Output of a DFT surrogate

Rh7C [P-6m2] was studied in ML-DFT-r2SCAN, where its formation energy from the elements equals 0.07 eV atom⁻¹.